Estimates, from a fitted model

Columns: ML-estimated thermal conductivity [W/(m K)]; ML-estimated thermal expansion coefficient [10⁻⁶/K]
CaFeAs = 3.59 16.5
Ni3Al2Ge3O12 = 5.3 7.5
Cd0.495Mg0.005In2.25Ag0.25Te4 = 0.85 10.7
RbAg2Cl3 = 0.270 34.0
Nb4SiSe4 = 1.68 10.6
Pt2CS = 13.8 7.4
Hf3P4 = 5.2 8.9
BeAs (No. 61) = 12.2 9.4
copper(II) iodide (CuI2) = 1.48 23.0
Sc0.9Gd1.1Si2O7 = 3.86 4.2
Hf2Pb3Se7 = 0.65 12.0
CaCu2Ni2Ge5 = 33.0 15.1
La0.01Yb0.99VO4 (No. 141) = 4.34 5.3
Cs2InAgSe3 = 0.411 23.9
YSbS3 = 1.18 13.2
rubidium tetrabromopalladate (Rb2PdBr4) = 0.95 43.6